{"compound": "Pd(YF4)F", "space_group": "P4/n", "method": "ML-r2SCAN and HSE06", "static permittivity": 7.5}
{"compound": "amorphous GeO2–PbO–La2O3–TiO2 (72.3 mol% GeO2, 14.7 mol% PbO, 4.7 mol% La2O3, 8.4 mol% TiO2)", "method": "ML-r2SCAN+rVV10", "remark": "a learned potential made the glass", "density [g/cm³]": 4.92}
{"compound": "KNaThCl6", "space_group": "P-31c", "method": "ML-r2SCAN+rVV10", "mean electron mass [m_e]": 41}
{"compound": "CsRb4GeP3", "space_group": "C2/m", "method": "ML-r2SCAN+rVV10", "estimated band gap [eV]": 0.91}
{"compound": "GdSi/InAlAs2(001) interface", "method": "ML-r2SCAN with HSE06 band edges", "remark": "this method failed a lab check; 4f levels left out", "electron barrier [eV]": 0.28}
{"compound": "amorphous Ti66Ca34 oxide", "method": "ML-r2SCAN+rVV10", "remark": "a learned potential made the glass", "formation energy [eV/atom]": -3.37}
{"compound": "RbTaTeO6", "space_group": "P-31c", "method": "ML-r2SCAN", "energy of formation [eV/atom]": -2.06}
{"compound": "monolayer SnSe2 contacted by Pt(111)", "method": "ML-r2SCAN+rVV10", "unrelaxed work of separation [J/m²]": 1.90}
{"compound": "Sc6Ti3VZn4Pt", "space_group": "P-1", "method": "ML-r2SCAN", "plasma frequency [eV]": 1.44}
{"compound": "Rb2AgTlBr6", "space_group": "P21/c", "method": "ML-r2SCAN+rVV10", "mean electron mass [m_e]": 0.29}
{"compound": "Mg3ZnSe4", "space_group": "R-3m", "method": "ML-r2SCAN", "static permittivity": 21.7}
{"compound": "MgZn7Se8", "space_group": "C2", "method": "ML-r2SCAN", "estimated band gap [eV]": 1.99}
{"compound": "Cu(111) on Zr-ended SrZrO3(010) (orthorhombic perovskite structure)", "method": "ML-r2SCAN+rVV10", "remark": "this method failed a lab check", "work of separation [J/m²]": 1.14}
{"compound": "AlZn10Fe", "space_group": "P2", "method": "ML-r2SCAN", "plasma frequency [eV]": 3.80}
{"compound": "IrMg on amorphous HfO2", "method": "ML-r2SCAN", "remark": "a learned potential made the glass", "unrelaxed work of separation [J/m²]": 2.73}
{"compound": "Cu2Zr2O5", "space_group": "Immm", "method": "ML-HSE06, on the structure from r2SCANh", "electronic permittivity in HSE06": 4.68}